ordered La<sub>2</sub>Te<sub>1.5</sub>S<sub>1.5</sub> in Cm by ML-r²SCAN+rVV10 -> vibrational free energy at 50 K 24.2 meV per atom